Q: What does an ML model of a dielectric-dependent hybrid + spin-orbit coupling give for La0.5Bi0.5InO3/Sr0.5Pb0.5TiO3 on AgNbO3(001) (remark: this method failed a lab check)?
A: The valence band offset Ev(first layer) − Ev(second layer) is -0.21 eV.

Task: estimate the ML-r²SCAN+rVV10 result for Zr2Ba3S7 (Cmcm, no. 63).
Answer: shear modulus 29.8 GPa

Q: What does ML-DD-r²SCANH with spin-orbit coupling give for HfLa2O5 (P2_1/c, no. 14)?
A: The predicted band gap is 6.47 eV.

Q: What does an ML model of a learned potential give for amorphous S44As40Ge16?
A: The mass density ρm is 3.35 g/cc.

Task: estimate the ML-r²SCAN+rVV10 with HSE06 band edges result for ScSi(001) on a SnS2(0001) substrate (remark: this method failed a lab check).
Answer: electron Schottky barrier 0.43 eV

Q: What does ML-r²SCAN+rVV10 give for AcBaBSe4 (P2_1/m, no. 11)?
A: The effective hole mass is 0.61 m0.

Task: estimate the ML-r²SCAN+rVV10 result for ScGaSb2 (R3m).
Answer: enthalpy of formation -0.50 eV atom⁻¹

Q: What does ML-r²SCAN give for InRu4Ti3 (R-3m, no. 166)?
A: The electrical resistivity at 300 K is 22.7 μΩ·cm.

Task: estimate the ML-r²SCAN result for the U–Mg antisite pair in MgUSb2 (P4/nmm, no. 129) (charge: 0).
Answer: antisite pair formation energy (nearby sites) 1.37 eV

Task: estimate the ML-r²SCAN result for the (30-32) surface plane of Au2Ag3La3 (P-62m, no. 189).
Answer: work function φ 3.09 eV

Task: estimate the ML-r²SCAN+rVV10 with HSE06 band edges result for a ZnCO3(10-14)/Lu2Sn2O7(110) junction.
Answer: valence band offset Ev(film) − Ev(substrate) -0.33 eV

Task: estimate the ML-r²SCAN result for SnAcCsSe3 (P2_1/m, no. 11).
Answer: average lattice thermal conductivity κL at room temperature without isotope scattering (Boltzmann transport equation, r2SCAN) 0.86 W m⁻¹ K⁻¹

Task: estimate the ML-r²SCAN result for Al3Ge4 (C2/m, no. 12).
Answer: enthalpy of formation 0.10 eV atom⁻¹

Q: What does ML-r²SCAN give for a neutral Si vacancy in BiSi3S4 (I-42m) (Si-rich)?
A: The E_form is -0.78 eV.

Task: estimate the ML-r²SCAN, with HSE06's ε∞ result for CaGe2O5 (Pmm2).
Answer: static relative permittivity 11.7

Task: estimate the ML-r²SCAN+rVV10 result for the MoN-terminated MoN(11−20)–Ir(111) interface (remark: this method failed a lab check).
Answer: ideal work of separation 4.17 J m⁻²